# Estimates from a network trained on simulations for real and hypothetical materials (not simulated directly)

ML-DFT-r2SCAN predicts that KRb₃As₄P₂ in Pccn, orthorhombic has an electronic permittivity by r2SCAN of 5.14.
ML-DFT-r2SCAN predicts that a (001) slab of Mn₄FeRh₅ in P4/mmm, tetragonal has an adsorption energy of H by r2SCAN of -0.54 eV.
ML-DFT-r2SCAN predicts that Co5GaHf4 in P4/mmm (remark: without LO-TO splitting) has a top optical phonon of 249 cm⁻¹.
ML-DFT-r2SCAN gives La₃AlO₆ in R3̄, rhombohedral a static permittivity of 18.8.